Estimates, from a fitted model

# ML-estimated band gap [electron volts]; ML-estimated thermal conductivity λ [W/(m K)]; ML-estimated melting point T_m [kelvin]
Li3InP2: 1.84 5.4 1278
Cs$_{1.2}$K$_{0.8}$HgSe$_2$: 2.49 0.464 899
GaTlSiS$_4$: 3.04 0.94 1041
Na$_2$Mg$_2$P$_3$NS$_{7.2}$O$_{1.8}$: 3.62 1.29 947
Cs5Nb2O0.4S3.6Br9: 2.12 0.411 761
CoO$_3$Tl: 1.04 5.2 1321
BeAl$_{0.5}$Ga$_{1.5}$O$_4$: 6.36 10.7 1951
Fe$_3$CdNa$_3$Se$_7$: 1.10 1.48 1002
HoFe0.2Cr0.8O3: 2.36 3.21 2306
Fe2CdGeTeSe3: 1.00 1.01 1039
Zr$_{0.8}$Ti$_{0.2}$S$_2$: 1.28 3.89 1455
RbEr$_2$S$_7$Sb: 2.16 0.82 1181
Mg$_{1.17}$Cr$_{0.83}$N$_2$: 1.10 9.5 1819
Lu3Ti3InO8: 0.54 2.18 2137
VOI$_3$: 0.95 0.73 632
Sc$_3$Si$_2$Ag$_3$H$_6$S$_7$: 2.21 1.44 950